Calculated results with some random noise added

According to approximate HSE06, O replacing a C atom beside N on the C site in beta-SiC has a Fermi-level-dependent binding energy at the valence band's top of -1.01 eV.